Estimates for ideal, clean interfaces

ML-predicted r²SCAN+rVV10 gives a film of FeSi(100) on RbBr(100) a W$_{sep}$ of 0.4 J/m^2.

ML-predicted r²SCAN+rVV10 gives Pm-3m Ba3SnO(110) on Pm-3m ScPt(110) a W$_{sep}$ of 0.8 J/m^2.

ML-predicted r²SCAN+rVV10 gives a film of Mo$_5$Ge$_3$(110) on β-W(110) a W$_{sep}$ of 5.3 J/m^2.

ML-predicted r²SCAN+rVV10 predicts that P4/mmm NbRu(101) on Fm-3m YH2(110) has a W$_{sep}$ of 2.3 J/m^2.

ML-predicted r²SCAN+rVV10 gives a film of Pd$_2$Si(0001) on Zr$_3$Al$_3$C$_5$(0001) a W$_{sep}$ of 2.9 J/m^2.

ML-predicted r²SCAN+rVV10 gives a film of MnAl(001) on KBr(100) (remark: this method failed a lab check: work of separation) a W$_{sep}$ of 0.4 J/m^2.

ML-predicted r²SCAN+rVV10 gives a film of WC(10$\bar{1}$1) on LaRh(001) a W$_{sep}$ of 3.1 J/m^2.

ML-predicted r²SCAN+rVV10 predicts that a film of Ta$_2$Se$_3$(10$\bar{1}$) on Ag$_2$O(100) (remark: this method failed a lab check: work of separation) has a W$_{sep}$ of 1.1 J/m^2.

ML-predicted r²SCAN+rVV10 gives a film of Ag(100) on MgRh$_2$O$_4$(100) (remark: this method failed a lab check: work of separation) a W$_{sep}$ of 1.6 J/m^2.

ML-predicted r²SCAN+rVV10 gives a film of monoclinic HfZrO$_4$(001) [ferroelectric hafnia (100)] on Ca$_3$VN$_3$(100) a W$_{sep}$ of 1.6 J/m^2.

ML-predicted r²SCAN+rVV10 predicts that P63/mmc Tc(10-11) on P42/nmc ZrO2(001) (remark: this method failed a lab check: work of separation) has a W$_{sep}$ of 1.9 J/m^2.

ML-predicted r²SCAN+rVV10 gives Fm-3m Au(111) on I-42d SiO2(101) (remark: this method failed a lab check: work of separation) a W$_{sep}$ of 1.5 J/m^2.

ML-predicted r²SCAN+rVV10 predicts that P-3m1 SiTe2(0001) on Pmmn Cu3Sn(100) has a W$_{sep}$ of 0.7 J/m^2.

ML-predicted r²SCAN+rVV10 predicts that a film of PtCoO$_2$(0001) on MgCl$_2$(0001) (remark: this method failed a lab check: work of separation) has a W$_{sep}$ of 0.5 J/m^2.

ML-predicted r²SCAN+rVV10 gives Pt3Sn(111) on W2B(101) (CuAl2 structure) (remark: this method has passed no lab check, and failed one on pairs that react) a W$_{sep}$ of 4.2 J/m^2.

ML-predicted r²SCAN+rVV10 gives a film of Pt$_5$Se$_4$(001) on KAuO$_2$(011) (remark: this method failed a lab check: work of separation) a W$_{sep}$ of 0.7 J/m^2.